film of trigonal Ge2Sb2Te5(0001) on tetragonal CuGaS2(101); ML-r²SCAN+rVV10 with HSE06 band edges; valence offset (film less substrate): 0.66 eV
film of orthorhombic As2O5(100) on sodalite-type Ca4Al6O13(100); ML-r²SCAN+rVV10 with HSE06 band edges; valence offset (film less substrate): -1.53 eV
film of rhombohedral Fe2O3(0001) on tetragonal CuGaSe2(101); ML-r²SCAN+rVV10 with HSE06 band edges; valence offset (film less substrate): -1.42 eV
P-43m Cu3NbSe4(100) on R-3m NaHoS2(10-14); ML-r²SCAN+rVV10 with HSE06 band edges (remark: 4f levels left out); valence offset (film less substrate): 0.38 eV
P-3m1 Ag2BaS2(0001) on Cmcm La3TaO7(100); ML-r²SCAN+rVV10 with HSE06 band edges; valence offset (film less substrate): 0.89 eV
film of cubic Cs2SnCl6(110) on tetragonal AlInAs2(112) [zincblende (110)]; ML-r²SCAN+rVV10 with HSE06 band edges; valence offset (film less substrate): -3.28 eV
film of tetragonal BiOF(001) on tetragonal K2PdCl4(111); ML-r²SCAN+rVV10 with HSE06 band edges; valence offset (film less substrate): -0.49 eV
I41/amd TiO2(112) on Pm-3m SrZrO3(100); ML-r²SCAN+rVV10 with HSE06 band edges; valence offset (film less substrate): -0.74 eV
film of cubic ZnTe(110) on monoclinic Cu2GeSe3(010); ML-r²SCAN+rVV10 with HSE06 band edges; valence offset (film less substrate): -0.32 eV
film of hexagonal ZnO(11-20) on tetragonal Sr4P2O(101); ML-r²SCAN+rVV10 with HSE06 band edges; valence offset (film less substrate): -2.03 eV
Fd-3m C(110) on Ia-3 AgSbF6(100); ML-r²SCAN+rVV10 with HSE06 band edges; valence offset (film less substrate): 0.53 eV
Pmc21 AlGaN2(100) [wurtzite (11-20)] on P42/mnm MgF2(101); ML-r²SCAN+rVV10 with HSE06 band edges; valence offset (film less substrate): 3.98 eV
P42/mnm ZnF2(100) on F-43m BP(100); ML-r²SCAN+rVV10 with HSE06 band edges; valence offset (film less substrate): -4.36 eV
film of hexagonal MnTe(0001) on cubic GaAs(111)A, fit 2; ML-r²SCAN+rVV10 with HSE06 band edges; valence offset (film less substrate): 0.39 eV
film of trigonal Ge2Sb2Te5(0001) on tetragonal ZnSnP2(110); ML-r²SCAN+rVV10 with HSE06 band edges; valence offset (film less substrate): 0.40 eV
film of cubic ZnS(110) on rhombohedral KTbS2(0001), fit 2; ML-r²SCAN+rVV10 with HSE06 band edges (remark: 4f levels left out); valence offset (film less substrate): -3.21 eV
film of cubic RbAu(110) on 2H delafossite AgAlO2(10-10); ML-r²SCAN+rVV10 with HSE06 band edges; valence offset (film less substrate): 2.12 eV
Fd-3m La2Zr2O7(110) on I-42d CuAlS2(110); ML-r²SCAN+rVV10 with HSE06 band edges; valence offset (film less substrate): -1.89 eV
film of α-CaF2(111) on mullite-type Bi2Al4O9(010); ML-r²SCAN+rVV10 with HSE06 band edges; valence offset (film less substrate): -2.95 eV
film of cubic InAs(111)A on hexagonal MoS2(0001); ML-r²SCAN+rVV10 with HSE06 band edges; valence offset (film less substrate): 0.94 eV
film of rhombohedral RbNdSe2(10-14) on cubic Si(100), fit 4; ML-r²SCAN+rVV10 with HSE06 band edges (remark: 4f levels left out); valence offset (film less substrate): -1.26 eV
R-3m RbYS2(0001) on Fm-3m MgS(100); ML-r²SCAN+rVV10 with HSE06 band edges; valence offset (film less substrate): 3.30 eV
Pca21 Bi2MoO6(100) on C2/c BiVO4(010); ML-r²SCAN+rVV10 with HSE06 band edges; valence offset (film less substrate): -0.23 eV
film of monoclinic YTaO4(001) on tetragonal Ga2AsP(100) [zincblende (110)]; ML-r²SCAN+rVV10 with HSE06 band edges; valence offset (film less substrate): -3.82 eV
film of triclinic Fe3Al2Si3(001) on tetragonal PbTiO3(210); ML-r²SCAN+rVV10 with HSE06 band edges; valence offset (film less substrate): 2.15 eV
film of tetragonal PbF4(001) on chalcopyrite AgInTe2(001); ML-r²SCAN+rVV10 with HSE06 band edges; valence offset (film less substrate): -3.67 eV
P-4m2 InGaSb2(112) [zincblende (110)] on I4/mmm Ba2SnO4(001); ML-r²SCAN+rVV10 with HSE06 band edges; valence offset (film less substrate): 2.61 eV
film of trigonal CaMg2As2(0001) on cubic CeO2(111); ML-r²SCAN+rVV10 with HSE06 band edges; valence offset (film less substrate): 2.63 eV
film of orthorhombic MoO3(100) on tetragonal CuGaSe2(110); ML-r²SCAN+rVV10 with HSE06 band edges; valence offset (film less substrate): -2.60 eV
film of trigonal Ge2Sb2Te5(0001) on cubic Cs2SnCl6(111); ML-r²SCAN+rVV10 with HSE06 band edges; valence offset (film less substrate): 3.30 eV
film of cubic SrS(100) on tetragonal CuGaS2(110); ML-r²SCAN+rVV10 with HSE06 band edges; valence offset (film less substrate): -0.86 eV
film of orthorhombic GeAsSe(001) on tetragonal InGaAs2(100) [zincblende (110)]; ML-r²SCAN+rVV10 with HSE06 band edges; valence offset (film less substrate): -1.14 eV